# ML estimates for real and hypothetical materials

Compound; Symmetry; Theory; Result
P213 ZrOS(100)/Fm-3m BaO(100) stack; -; ML-r2SCAN+rVV10 with HSE06 band edges; valence band step from BaO to ZrOS 0.58 eV
amorphous Si0.64Ta0.32La0.04O1.303N0.558; -; an ML model of a learned potential; ρ 4.49 g/cc
film of MgRh on CdZnTe2(001); -; ML-r²SCAN; energy per unit interface area 0.13 J m⁻²
Sr6Ti2Se5O4; R-3m; ML-r2SCAN+rVV10; ΔE_f -2.58 eV/atom